According to an ML model of a learned potential, amorphous Mg59Si34Ti7 oxide has a density of 2.82 g/cm³. According to ML-r²SCAN+rVV10, amorphous ZrHfBaON (16.1 at.% Zr, 14.9 at.% Hf, 10.3 at.% Ba, 31.1 at.% O and 27.6 at.% N) (remark: a learned potential made the glass) has a formation energy of -2.59 eV/atom. According to ML-r²SCAN+rVV10, CaAl2Te4 (Cccm) has a hole mass of 0.54 m_e. At the ML-DFT-r2SCAN level, rhombohedral Sn7TaZr2C3 (No. 166) shows a shear modulus of 39.5 GPa. At the ML-r²SCAN+rVV10 level, amorphous Sb44Se29Te27 (remark: a learned potential made the glass) shows a formation energy of -0.08 eV/atom. At the ML-DFT-r2SCAN level, orthorhombic PtAmCaBaO6 (No. 18) shows a shear modulus of 54 GPa. At the ML-r²SCAN+rVV10 with HSE06 band edges level, an In(101) [I4/mmm] contact to GaTe(20-1) [C2/m] (remark: this method failed a lab check) shows an electron barrier of 0.61 eV. According to ML-DFT-r2SCAN, Zr3Rh/a-SiO2 (remark: a learned potential made the glass; this method failed a lab check) has an effective work function of 3.61 eV.